A fitted model's guesses (not calculations)

ZnW6Se8 (R-3)
functional: ML-r²SCAN
R at λ = 450 nm: 41.1 %

AuZn6Ga2 (Immm)
functional: ML-r²SCAN
R at λ = 450 nm: 64.8 %